Approximate values from a learned model for possibly hypothetical materials:

Calculations on Mg7In6Ag4 (Fmm2, no. 42) with ML-HSE06 yield a predicted band-gap energy of 0.00 eV. With ML-HSE06, we obtain for Y3Al4 (C2/m, no. 12) a predicted band-gap energy of 0.00 eV. With ML-HSE06, we obtain for Si3O3N2 (Cmc21, no. 36) a predicted band-gap energy of 6.62 eV. Calculations on SrTh13RuS13 (Cmcm, no. 63) with ML-HSE06 yield a predicted band-gap energy of 0.00 eV. Calculations on ZnGa2S2 (P-3m1) with ML-HSE06 yield a predicted band-gap energy of 0.39 eV. With ML-HSE06, we obtain for AgNbMoSe4 (Cmcm, no. 63) a predicted band-gap energy of 0.69 eV. With ML-HSE06, we obtain for C16H15FBr2O4 (P-1, no. 2) a predicted band-gap energy of 4.10 eV. With ML-G0W0 with spin-orbit coupling, we obtain for LaIn7Al24P32 (P-43m, no. 215) a predicted band-gap energy of 2.55 eV. With ML-DD-r2SCANH, we obtain for Bi6TeO12 (C2/m) a predicted band-gap energy of 3.86 eV. With ML-HSEsol, we obtain for Li2PbBr4 (Cmmm) a predicted band-gap energy of 3.91 eV. With ML-HSE06, we obtain for TlScO2 (P42/ncm, no. 138) a predicted band-gap energy of 1.61 eV. With ML-HSE06, we obtain for Tl2CoF6 (F-43m, no. 216) a predicted band-gap energy of 2.27 eV. Calculations on ScMo2SbO9 (C2/c, no. 15) with ML-HSE06 yield a predicted band-gap energy of 4.13 eV. With ML-HSE06, we obtain for Ag2CdSiTe4 (I-4, no. 82) a predicted band-gap energy of 1.50 eV. With ML-HSE06, we obtain for Sr9Hg3As4N2Cl6 (P1, no. 1) a predicted band-gap energy of 1.94 eV. Calculations on CrGa2Se4S2N9Cl6 (P-1) with ML-HSE06 yield a predicted band-gap energy of 2.60 eV. Calculations on SrEuSe2 (R-3m) with ML-HSE06 yield a predicted band-gap energy of 1.45 eV. Calculations on Zn3BN3 (R3c) with ML-HSE06 yield a predicted band-gap energy of 1.95 eV. With ML-G0W0 with spin-orbit coupling, we obtain for CdTeO3 (P21/m) a predicted band-gap energy of 4.22 eV. Calculations on CaClBr2 (C2/m, no. 12) with ML-HSE06 yield a predicted band-gap energy of 3.37 eV. Calculations on Ag3FeSe3 (R3c, no. 161) with ML-DD-RSH-CAM with spin-orbit coupling yield a predicted band-gap energy of 1.46 eV. With ML-HSE06, we obtain for Ba2SrIn2O6 (C2/c, no. 15) a predicted band-gap energy of 2.99 eV. With ML-HSE06, we obtain for Cd3(CO3)2 (P-1, no. 2) a predicted band-gap energy of 3.43 eV. Calculations on LiMnScF6 (P-31c) with ML-HSE06 yield a predicted band-gap energy of 6.30 eV.